These calculated values have been blurred a little, so none is exact.

For PbSe (100) [Fm-3m]/Ag2BaGeS4 (001) [I-42m], approximate r2SCAN+rVV10 gives the work of separation as 0.39 J/m².
Approximate r2SCAN+rVV10 | BaTiO3 (110) [P4mm]/Pb2O3 (100) [P21/c] | work of separation | 0.97 J/m²
Approximate r2SCAN+rVV10 | YSi2 (101) [I41/amd]/HfGeO4 (103) [I41/a] (remark: this method failed a lab check: work of separation) | work of separation | 2.67 J/m²
The table lists the approximate r2SCAN+rVV10 work of separation for In(101) on TaN-ended TaN(11−21) (ε-TaN structure) as 1.7 J/m².
In approximate r2SCAN+rVV10, the work of separation associated with CuPd(110) on Na2O(111) (antifluorite structure) (remark: this method failed a lab check: a work of adhesion's change between two substrates) is about 0.62 J/m².
The approximate r2SCAN+rVV10 number for the work of separation of Mo2C (101) [Pbcn]/RbHoO2 (0001) [R-3m] (remark: this method failed a lab check: work of separation) is about 0.06 J/m².
Approximate r2SCAN+rVV10 puts the work of separation for NdZn (111) [Pm-3m]/Ca2Pt3O8 (0001) [R-3m] (remark: this method failed a lab check: work of separation) at 3.37 J/m².
When Ta(110) on SiC(10−10) (4H structure) (remark: this method failed its lab check) is treated with approximate r2SCAN+rVV10, the work of separation is 4.16 J/m².
The approximate r2SCAN+rVV10 functional places the work of separation for PrB6 (111) [Pm-3m]/Hf3AlN (001) [Cmcm] at 2.44 J/m².
The work of separation obtained with approximate r2SCAN+rVV10 for Pt(111) on InTaO4(−111) (wolframite structure) (remark: this method failed a lab check: a work of adhesion's change between two substrates) is 1.79 J/m².
The approximate r2SCAN+rVV10 value of the work of separation for Fm-3m NdTe(100) on F-43m CdSe(110) (remark: this method failed a lab check: work of separation) is 0.71 J/m².
We report the approximate r2SCAN+rVV10 work of separation for F-43m GaSb(110) on Pnma Ca2SiO4(100) as about 0.1 J/m².
The approximate r2SCAN+rVV10 value of the work of separation for HfRu (110) [Pm-3m]/BeSiN2 (010) [Pna21] (remark: this method failed a lab check: work of separation) is 2.72 J/m².
Next is the HfO2 (100) (polar orthorhombic hafnia type)–Mo (110) interface (remark: this method failed a lab check: a work of adhesion's change between two substrates), where approximate r2SCAN+rVV10 puts the work of separation at about 1.99 J/m².
The work of separation for ZrO2 (001) [P42/nmc]/Ba3SiO5 (001) [I4/mcm], according to approximate r2SCAN+rVV10, is about 1.3 J/m².
The short answer is that the approximate r2SCAN+rVV10 work of separation for P4/mmm TiAlN2(001) [rock salt (100)] on Fd-3m LiGa(100) is about 1.9 J/m².
Turning to SrPd2 (111) [Fd-3m]/GaSe (0001) [P-6m2] (remark: this method failed a lab check: work of separation), the approximate r2SCAN+rVV10 work of separation amounts to 0.8 J/m².
